ML-r²SCAN gives Y2Cr3O12 in No. 1 a predicted change in the smallest direct energy gap per unit volumetric strain of -0.43 eV.
ML-r²SCAN gives TbIr2Zn2B in No. 123 a R at the reflectance dip of 39.0 %.
ML-r²SCAN gives ThNiBN in P4/nmm a C33 of 333 GPa.
ML-r²SCAN gives Ni10HgP3 in No. 164 a volume-normalized absorption cross section of a small nanosphere in water (400–700 nm) of 19.2 μm²/μm³.
ML-r²SCAN predicts that CaSrIr2Al in No. 44 has a Fermi-level density of states of 0.411 per eV per atom.
ML-r²SCAN predicts that K3AcU2O9 in P-3m1 has a basal-plane hole effective mass of 1.80 m₀.
ML-r²SCAN gives YPd2Al2Ag in No. 44 an interband ε2 at 0.75 eV of 46.1.
ML-HSE06 predicts that Ba2O(OH)2 in C2/m has an electronic polarizability αe of 10.1 Å³ per formula unit.
ML-r2SCAN+U predicts that TlBiF4 in No. 14 has a vibrational free energy at 298 K of -34 meV atom⁻¹.
ML-r2SCAN shifted to the HSE06 gap predicts that Sr4CaSn5O15 in No. 65 has a predicted energy difference ΔE (absorption onset minus band gap) of 0.514 eV.
ML-r²SCAN gives Ca2TbPd2 in No. 127 an interband ε2 at 1 eV of 32.2.
ML-r²SCAN predicts that CoV2Au in No. 225 has a dielectric loss factor ε″ at 633 nm wavelength of 28.8.